Predictions of a model fitted to DFT (not simulated directly).

We ran ML-r2SCAN meta-GGA on W3Pd3SnFe4Ta12 [R3, No. 146] and found that its G is 82 GPa.